Ca₃Se₂Te (Immm) by ML-r2SCAN and r2SCAN+rVV10 => electronic permittivity 5.39
Tl2Ca2O5 (C2/m) by ML-r²SCAN => hole mass 1.58 m_e
Pb3SiTe4 (P4/mmm), neutral Si vacancy, Si-rich by ML-r2SCAN+rVV10 => defect formation energy -0.48 eV
InAs/GaSb₀.₈₁₂₅As₀.₁₈₇₅ heterojunction, pseudomorphic on In₀.₂₅Ga₀.₇₅As(001) by ML-HSE06 with spin–orbit coupling (remark: this method failed a lab check) => hole barrier from the first layer into the second -0.57 eV
amorphous Si51Hf49 oxide by ML-r2SCAN+rVV10 (remark: a learned potential made the glass) => density 5.47 g/cm³
BrClF₂Rb₄ (Imma) by ML-r2SCAN+rVV10 => hole mass 4.0 m_e
HfZr2C3 (C2/m), (10-1) surface by ML-r²SCAN => work function 4.09 eV
ZrGa₂ contact on AlN(10-10) by ML-r²SCAN => interface energy 2.10 J/m²